Properties predicted by machine learning for known or invented materials (not first-principles results).

[ML-r2SCAN+rVV10] TlVSi2Se7 [C2]: density-of-states mass md* for holes = 2.7 mₑ
[ML-r2SCAN meta-GGA] Zr3W4N12 [Amm2, orthorhombic]: average volume per atom = 13 Å^3/atom
[ML-r2SCAN meta-GGA] BaFe2Ge2 [I4/mmm, tetragonal]: total DOS at the Fermi energy = 0.28 per eV per atom
[ML-r2SCAN meta-GGA] CaGeRh2 [P4/mmm, tetragonal]: Young's modulus of elasticity = 144 GPa
[ML-r2SCAN meta-GGA] germanium carbide (GeC) [F-43m, cubic]: maximum e31,f = 0.07 C/m²
[ML-r2SCAN+U] La2RhAlO6 [R-3, rhombohedral], at a temperature of 300 K: lattice heat conductivity = 3.2 W m⁻¹ K⁻¹
[ML-r2SCAN meta-GGA] Ni3Sn2S2 [R-3m, rhombohedral]: first-moment Debye temperature = 337 K
[ML-r2SCAN shifted to the HSE06 gap] SrCuAs4O12 [C2/c, monoclinic]: Abbe no. = 53
[ML-r2SCAN shifted to the HSE06 gap] LiCaCrH6 [F-43m, cubic]: Abbe no. = 29
[ML-r2SCAN shifted to the HSE06 gap] KGd(SO4)2 [R-3, rhombohedral]: long-wavelength Δn = 0.013
[ML-r2SCAN+rVV10] Co2Si(100) (Pnma)/WS2(0001) (P63/mmc) interface: minimum atom–atom distance between film and substrate = 2.1 Å
[ML-r2SCAN meta-GGA] Ca4Zr8Fe2Bi6Rh13 [P21/m, monoclinic]: universal elastic anisotropy (AU) = 0.3